At the ML-r²SCAN+rVV10 level, a-Sr0.52Lu0.48O1.06N0.12 (remark: a learned potential made the glass) shows a Young's modulus of elasticity of 74 GPa. At the ML-r²SCAN+rVV10 level, amorphous Ge9In34As4Se53 (remark: a learned potential made the glass) shows a Young's modulus of elasticity of 34.1 GPa. According to ML-r²SCAN+rVV10, La45Ga17P38 metallic glass (at.%) (remark: a learned potential made the glass) has a Young's modulus of elasticity of 59 GPa. At the ML-r²SCAN+rVV10 level, amorphous Ni79Nb15O6 at 2.291 g/cm³ (remark: a learned potential made the glass) shows a Young's modulus of elasticity of 150 GPa. According to ML-r²SCAN+rVV10, a-WO3–Ta2O5–Al2O3 (59.2 mol% WO3, 21.1 mol% Ta2O5, 19.7 mol% Al2O3) (remark: a learned potential made the glass) has a Young's modulus of elasticity of 56 GPa. At the ML-r²SCAN+rVV10 level, a-In44Se56 (at.%) (remark: a learned potential made the glass) shows a Young's modulus of elasticity of 37.2 GPa. At the ML-r²SCAN+rVV10 level, a-In2O3–SnO2–ZnO–SiO2 (50.4 mol% In2O3, 30.1 mol% SnO2, 13.5 mol% ZnO, 6 mol% SiO2) (remark: a learned potential made the glass) shows a Young's modulus of elasticity of 109 GPa. At the ML-r²SCAN level, Ni86Al9Si5 metallic glass (at.%) (remark: a learned potential made the glass; the modulus is about 15% above a fully relaxed glass's) shows a Young's modulus of elasticity of 127 GPa. According to ML-r²SCAN+rVV10, a-SiO2–Ta2O5–P2O5–Y2O3 (71 mol% SiO2, 10.3 mol% Ta2O5, 9.7 mol% P2O5, 9 mol% Y2O3) (remark: a learned potential made the glass) has a Young's modulus of elasticity of 66 GPa. At the ML-r²SCAN+rVV10 level, amorphous Ag59Ge22Ga19 oxide (remark: a learned potential made the glass) shows a Young's modulus of elasticity of 65 GPa. According to ML-r²SCAN+rVV10, amorphous Sb53Ge9Se28Te10 (remark: a learned potential made the glass) has a Young's modulus of elasticity of 25.8 GPa. At the ML-r²SCAN+rVV10 level, a-GeO2–ZrO2 (82 mol% GeO2, 18 mol% ZrO2) (remark: a learned potential made the glass) shows a Young's modulus of elasticity of 55 GPa.